According to ML-DFT (r2SCAN), Th<sub>3</sub>Co<sub>6</sub>Sb<sub>2</sub>As<sub>4</sub> in P-1, No. 2 has a plasma frequency along the direction where it is highest of 2.29 eV.
According to ML-DFT (r2SCAN), BiMg2AsO6 in R3 has a maximum shear piezoelectric charge constant of 10.4 pC/N.
According to ML-DFT (r2SCAN), In<sub>2</sub>FeIr<sub>5</sub>B<sub>2</sub> in P4/mbm, No. 127 has an imaginary part of the interband dielectric function at 1 eV of 26.8.
At the ML-DFT (r2SCAN) level, Na2MgSi in P63/mmc (at 300 K) shows a thermal diffusivity of the lattice of 1.69 mm²/s.